# Output of a DFT surrogate for possibly hypothetical materials (not calculations)

ML-r2SCAN with HSE06's shift predicts that amorphous Te0.73Sb0.18Ge0.05Se0.04 (remark: a learned potential made the glass; this method failed a lab check) has an estimated Tauc band gap of 0.53 eV.
ML-r2SCAN with HSE06's shift predicts that amorphous Nb0.51Ta0.25Al0.24O2.26 (remark: a learned potential made the glass; this method failed a lab check) has an estimated Tauc band gap of 4.35 eV.
ML-r2SCAN with HSE06's shift gives amorphous B0.81Ti0.15La0.04O1.58 (remark: a learned potential made the glass; this method failed a lab check) an estimated Tauc band gap of 4.76 eV.
ML-r2SCAN with HSE06's shift predicts that amorphous Nb0.89Hf0.11O2.45 (remark: a learned potential made the glass; this method failed a lab check) has an estimated Tauc band gap of 4.18 eV.
ML-r2SCAN with HSE06's shift predicts that amorphous Te0.66Sb0.26Ge0.08 (remark: a learned potential made the glass; this method failed a lab check) has an estimated Tauc band gap of 0.59 eV.
ML-r2SCAN with HSE06's shift predicts that amorphous Ge0.45Si0.41As0.14 (remark: a learned potential made the glass; this method failed a lab check) has an estimated Tauc band gap of 0.91 eV.
ML-r2SCAN with HSE06's shift predicts that amorphous Si81Ti15Ca4 oxide (remark: a learned potential made the glass; this method failed a lab check) has an estimated Tauc band gap of 4.89 eV.
ML-r2SCAN with HSE06's shift predicts that amorphous Te0.4Se0.37As0.23 (remark: a learned potential made the glass; this method failed a lab check) has an estimated Tauc band gap of 0.88 eV.
ML-r2SCAN with HSE06's shift predicts that amorphous Fe77La16Ga7 oxynitride with 19% N (remark: a learned potential made the glass; this method failed a lab check) has an estimated Tauc band gap of 3.44 eV.
ML-r2SCAN with HSE06's shift predicts that amorphous Hf0.5Al0.27Ti0.18P0.05O1.89 (remark: a learned potential made the glass; this method failed a lab check) has an estimated Tauc band gap of 4.32 eV.
ML-r2SCAN with HSE06's shift gives amorphous Si0.48La0.36B0.16O1.74 (remark: a learned potential made the glass; this method failed a lab check) an estimated Tauc band gap of 6.47 eV.
ML-r2SCAN with HSE06's shift gives amorphous Hf0.42La0.28Al0.25Si0.05O1.74 (remark: a learned potential made the glass; this method failed a lab check) an estimated Tauc band gap of 5.70 eV.
ML-r2SCAN with HSE06's shift predicts that amorphous Ti0.37Nb0.36La0.27O2.04 (remark: a learned potential made the glass; this method failed a lab check) has an estimated Tauc band gap of 4.31 eV.
ML-r2SCAN with HSE06's shift predicts that amorphous Nb83Si17 oxide (remark: a learned potential made the glass; this method failed a lab check) has an estimated Tauc band gap of 4.24 eV.
ML-r2SCAN with HSE06's shift gives amorphous silicon zirconium hafnium oxynitride (Si0.59Zr0.26Hf0.15O0.839N0.774) (remark: a learned potential made the glass; this method failed a lab check) an estimated Tauc band gap of 3.68 eV.
ML-r2SCAN with HSE06's shift gives amorphous Te0.71Ta0.25Nb0.04O2.15 (remark: a learned potential made the glass; this method failed a lab check) an estimated Tauc band gap of 3.68 eV.